Machine-learning estimates, not calculations

| formula | space group | system | theory | result |
|---|---|---|---|---|
| BN | F-43m | Be at a site normally held by B and the Cu-on-B substitution on neighbouring sites | estimated HSE06 | energy released by the reaction Be_B(-1) + Cu_B(+1) + h⁺ → Be_B–Cu_B(+1) 0.89 eV |
| rhombohedral LaAlO3 | - | Cl_O substitution paired with Ge substituting for Al | surrogate HSE06 | energy gain upon Cl_O(+1) + Ge_Al(+1) → Cl_O–Ge_Al(+2) -0.12 eV |
| wurtzite BeO | - | nearest-neighbour pair of one F atom in place of a host O atom and In at a site normally held by Be | ML-estimated HSE06 | energy released by the reaction F_O(-3) + In_Be(-1) → F_O–In_Be(-4) 2.16 eV |
| crystalline InGaZnO4, with Ga and Zn ordered in rows | - | P_Ga-Li_i complex | estimated HSE06 | complex binding energy with E_F at mid-gap -0.54 eV |
| monoclinic ZrO2 | P21/c | 1NN complex of a single Ga atom replacing O with Mg on the Zr sublattice | ML-estimated HSE06 | fixed-charge binding energy for Ga_O(+3) + Mg_Zr(-2) → Ga_O–Mg_Zr(+1) 2.78 eV |
| sinoite (Si2N2O) | - | first-neighbour pair formed by one P atom in place of a host Si atom and Sc occupying one Si site | ML-predicted HSE06 | charge-conserving binding energy for P_Si(-3) + Sc_Si(-1) → P_Si–Sc_Si(-4) -1.19 eV |
| rutile GeO2 | - | Mn_i interstitial beside S at an O site | surrogate HSE06 | charge-conserving binding energy for S_O(0) + Mn_i(+2) → S_O–Mn_i(+2) 0.21 eV |
| monoclinic HfO2 | P21/c | one I atom in place of a host O atom and an interstitial N atom on neighbouring sites | ML-HSE06 | binding energy with the Fermi level at mid-gap 0.65 eV |
| zinc-blende ZnS | - | substitutional Mg on the Zn sublattice paired with a Sn atom occupying a Zn site | surrogate HSE06 | complex binding energy with E_F at the conduction band's bottom 0.11 eV |
| 2H-MoS2 | - | nearest-neighbour configuration of an extra Mn atom between lattice sites and the Ni interstitial | estimated HSE06 | pair binding energy (Mn_i(+2) + Ni_i(0) → Mn_i–Ni_i(+2)) 0.12 eV |
| C | Fd-3m | Si_C-N_i pair | ML-predicted HSE06 | energy released by the reaction Si_C(0) + N_i(+1) → Si_C–N_i(+1) 0.74 eV |
| B1 MgO | - | Te on O's site next to interstitial K | ML-estimated HSE06 | neutral-state association energy 0.21 eV |
| zinc-blende SiGe | - | substitutional Pd on the Ge sublattice beside Ag replacing a Si atom, an ordered alloy | ML-predicted HSE06 | binding energy for Ag_Si(-1) + Pd_Ge(0) → Ag_Si–Pd_Ge(-1) 1.09 eV |
| β-Ga2O3 | - | Se atom occupying an O site beside a Ca_Ga substitution | ML-HSE06 | pair binding energy at total charge +3 2.07 eV |
| sapphire (Al2O3) | - | Cd on Al's site next to interstitial Cu | ML-estimated HSE06 | binding energy (positive if they attract) (Fermi level at the conduction band's bottom) 0.24 eV |
| wurtzite AlN | - | Sc on Al's site next to interstitial Co | ML-estimated HSE06 | binding energy, neutral complex from neutral partners 0.52 eV |